Mn8O24Sn3TaTl4 in P1, triclinic by ML-HSE06 -> ion-clamped dielectric constant 5.4
hexagonal SrPd5(0001)/rhombohedral RbNdSe2(0001) interface by ML-r²SCAN+rVV10 (remark: this method failed a lab check) -> ideal work of separation 0.6 J m⁻²
O8S2Si in C2/m, monoclinic by ML-r²SCANh -> E_form -1.6 eV per atom
Ni-Ta glass (19 at.% Ta, balance Ni) by ML-r2SCAN (remark: a learned potential made the glass) -> formation energy -0.1 eV per atom